{"compound": "Th(SO4)2·9H2O", "space_group": "P21/m", "method": "ML-DFT (r2SCAN)", "hole mass [m_e]": 20.6}
{"compound": "Si5Zn6", "space_group": "P21/m", "method": "ML-DFT (r2SCAN)", "E_form [eV atom⁻¹]": 0.09}
{"compound": "Ba6SSeSn2Te6 (20-1) surface", "space_group": "C2/m", "system": "from the bulk band edges", "method": "ML-hybrid DFT (HSE06)", "ionization potential [eV]": 4.38}
{"compound": "AcBiCaSe4", "space_group": "P2/m", "method": "ML-r2SCAN, quasi-harmonic to first order", "αV/3 at room temperature (r2SCAN) [10⁻⁶/K]": 12.4}
{"compound": "Fe3ScO8", "space_group": "C2/m", "system": "(001) surface, from the bulk band edges", "method": "ML-r2SCAN+U", "ionization potential [eV]": 7.23}
{"compound": "NiS2F2", "space_group": "P-1", "system": "at 300 K", "method": "ML-r2SCAN+rVV10", "isotopically pure lattice thermal conductivity [W/m-K]": 4.4}
{"compound": "C8H15F3N4O4", "space_group": "P21", "method": "ML-r2SCAN+rVV10", "E_form [eV atom⁻¹]": -0.61}
{"compound": "AgScTi2Te6", "space_group": "P-31m", "system": "(10-10) surface", "method": "an ML model of the study of adsorption in HSE06 (starting from r2SCAN's structures)", "adsorption energy E_ads of CO calculated with the HSE06 hybrid functional [eV]": -0.69}